Approximate values: calculated results with some random noise added.

System: substitutional N on Ge or Si sites at the Ge/Si(110) interface (1.59×10¹⁴ per cm²) (remark: another sort of site lies lower); functional: approximate r²SCAN; energy relative to the main interface site (as an interstitial, in the interface): -0.3 eV.
The approximate r²SCAN value of the unrelaxed work of separation for a NbRu gate electrode on a-HfO2 (remark: a learned potential made the glass) is 2.71 J/m².
If you need the unrelaxed work of separation for Ni3Zr on amorphous ZrO2 (remark: a learned potential made the glass), approximate r²SCAN gives about 3.23 J/m².
At the approximate HSE level, the binding energy (positive if they attract) (between neutral defects) for a complex of Al on the Zr site and Y on the Zr site (Al_Zr–Y_Zr) in monoclinic zirconium(IV) oxide (remark: the host may rearrange around Al_Zr–Y_Zr(0)) is 2.03 eV.
In this work, the binding energy (positive if they attract) (between neutral defects) for a complex of Sn on the Si site and Na in an interstitial position (Sn_Si–Na_i) in alpha-quartz silicon(IV) oxide (P3_221) at the approximate HSE level is about 2.4 eV.
For a complex of O on the N site and F in an interstitial position (O_N–F_i) in gallium mononitride (remark: F_i can rearrange into a lower defect), the binding energy (positive if they attract) (between neutral defects) at the approximate HSE level of theory is about 3.13 eV.
Applied to Fd-3m C(110) on Fm-3m Rb2PbCl6(110), approximate r²SCAN+rVV10 with HSE06 band edges gives the conduction offset (film less substrate) as 3.1 eV.
The entry for a complex of La on the Hf site and La on the Hf site (La_Hf–La_Hf) in ordered Hf0.5Zr0.5O2 (Pc, an ordered alloy) (remark: the host may rearrange around La_Hf–La_Hf(0); La_Hf–La_Hf can rearrange into a lower defect) records the approximate HSE metastable transition level below conduction band (0/-1) as about 4.5 eV.
In the case of the interface of Ge on Si0.25Ge0.75(001) (remark: the alloy is an ordered stand-in), the conduction band offset (Ge less Si0.25Ge0.75) from approximate HSE is about 0.1 eV.
Question: For Be in place of Ge or Si at the interface of Si0.75Ge0.25 on Si(110) (1.19×10¹⁴ per cm²) (remark: the alloy is an ordered stand-in), what is the energy relative to the main interface site (in place of Ge, in the interior of Si0.75Ge0.25) in approximate r²SCAN? Answer: about 0.00 eV.
Approximate HSE predicts the segregation energy (from the interior of Si) for GaP on Si(001) with In incorporated on Si sites at the interface (1.69×10¹⁴ per cm²) to be -0.9 eV.
The approximate r²SCAN+rVV10 prediction for the work of separation of Pnma YScO3(100) on P-43m Cu3TaS4(110) is 1.1 J/m².
If you need the transition level above valence band (0/-2) for a complex of Al on the Si site and Na in an interstitial position (Al_Si–Na_i) in quartz (silicon(IV) oxide) (P3_221) (remark: the host may rearrange around Al_Si–Na_i(-2); some electrons of Al_Si–Na_i(-2) may be the host's own), approximate PBE0 gives about 7.11 eV.
The hole barrier from the first layer into the second obtained with approximate HSE06 with spin–orbit coupling for the interface of Ga0.25Al0.75Sb with Ga0.75In0.25Sb on a (001) InAs substrate is -0.34 eV.
Approximate HSE06 with spin–orbit coupling puts the hole barrier from the first layer into the second for the interface of Hg0.1875Mg0.8125S0.3125Se0.6875 with Zn0.5625Mg0.4375S0.4375Te0.5625 on a (001) Zn0.125Mg0.875Se substrate at -1.00 eV.
Estimated binding energy (positive if they attract) (Te_Si(+2) + F_i(-1) → Te_Si–F_i(+1)) for a complex of a substitutional Te dopant and F in an interstitial position (Te_Si–F_i) in elemental silicon (approximate HSE): about 1.36 eV.
The entry for Cu (interstitial) at the boundary between the Si0.5Ge0.5 layer and the underlying Si(001) (1.69×10¹⁴ per cm²) (remark: another sort of site lies lower; the alloy is an ordered stand-in) records the approximate r²SCAN segregation energy (from the interior of Si) as 0.0 eV.
System: a complex of Ca on the Zr site and Cl on the O site (Ca_Zr–Cl_O) in monoclinic zirconium(IV) oxide (remark: the host may rearrange around Ca_Zr–Cl_O(+3); Ca_Zr–Cl_O(+3) may not be converged; the host may rearrange around Ca_Zr–Cl_O(+2); a lower state of Ca_Zr–Cl_O(+2) may be missing); functional: approximate r²SCAN; transition level above valence band (+3/+2): -0.26 eV.
